Crystal, Functional, Remark, Volumetric mass density [g cm⁻³]
Al14.3Ti13.2Hf8.2O64.3 glass, ML-r²SCAN+rVV10, a learned potential made the glass, 5.2
amorphous Pb54Si36Ga10 oxide, ML-r²SCAN+rVV10, a learned potential made the glass, 6.3